Output of a DFT surrogate for real and hypothetical materials:

When rhombohedral ZnCO2 (space group #166) is calculated with ML-DD-r²SCANH with spin-orbit coupling, the predicted electronic band gap is 5.68 eV.

We ran ML-HSE06 on Li6Si2O7 (space group R-3) and found that its predicted electronic band gap is 6.85 eV.

When AgPdSbS3 (space group P212121) is calculated with ML-G0W0 with spin-orbit coupling, the predicted electronic band gap is 1.32 eV.

When trigonal IrScSrO6 (space group #149) is calculated with ML-HSE06, the predicted electronic band gap is 0.49 eV.

When cubic Cs2S (space group #225) is calculated with ML-HSEsol, the predicted electronic band gap is 2.94 eV.

When Li4Sc2O5 (space group Cmmm) is calculated with ML-HSE06, the predicted electronic band gap is 5.22 eV.

When rhombohedral MoMgCa2O6 (space group #146) is calculated with ML-HSE06, the predicted electronic band gap is 3.97 eV.

We ran ML-HSE06 on orthorhombic Y16Si4BiP3Se8 (space group #63) and found that its predicted electronic band gap is 0.00 eV.

We ran ML-HSE06 on tetragonal CoK5O2Te (space group #123) and found that its predicted electronic band gap is 2.32 eV.

When ZrTiSnO6 (space group P42nm) is calculated with ML-HSE06, the predicted electronic band gap is 3.76 eV.

We ran ML-HSE06 on tetragonal VCa2O4 (space group #139) and found that its predicted electronic band gap is 2.24 eV.

We ran ML-DD-r²SCANH with spin-orbit coupling on monoclinic UPb2S5 (space group #15) and found that its predicted electronic band gap is 1.75 eV.

When Ba3HoTa2O9 (space group P-3m1) is calculated with ML-HSE06 (remark: 4f levels left out), the predicted electronic band gap is 0.00 eV.

When trigonal Sc3F2Sb (space group #154) is calculated with ML-HSE06, the predicted electronic band gap is 0.17 eV.

When orthorhombic LiZr2O6H3 (space group #62) is calculated with ML-HSE06, the predicted electronic band gap is 5.89 eV.

When TlHSeO4 (space group P21/m) is calculated with ML-HSE06, the predicted electronic band gap is 5.04 eV.